Machine-learning estimates for known or invented materials (not simulated directly)

V2O [P312] was studied in ML-PBEsol, where its modulus of elasticity in shear equals 106 GPa.